Wherever a method is named below, the value is a machine-learned estimate of what it would give, not a calculation or measurement. Some random noise has been added.

At the ML-r2SCAN+rVV10 level, the relaxed work of adhesion for a layer of Co(0001) on a substrate of quartz-type SiO2(0001) with 8.1 atoms/nm² of Cl sandwiched between them (remark: this method failed a lab check: a work of adhesion's change between two substrates) is about 0.3 J/m2.
The ML-r2SCAN data give the energy of segregation (dopant at the optimal interface site minus dopant in the semiconductor) for the Sb_Si substitutional defect at the boundary between SiGe(110) and a film of La3In (remark: an idealized interface) as about -1.2 eV.
Going by ML-HSE06, the pair stabilization energy (energy saved by combining two neutral defects into a neutral complex) for the Ag interstitial paired with the Se-on-Ge substitution at nearest-neighbour distance in SiGe, ordered as zinc blende (the real alloy is random) should be 0.54 eV.
The ML-r2SCAN functional places the segregation energy (negative when the best interface site is more stable than a site inside the semiconductor) for the S_i defect at the buried interface of V2H-covered Si(001) (remark: an idealized interface) at -3.20 eV.
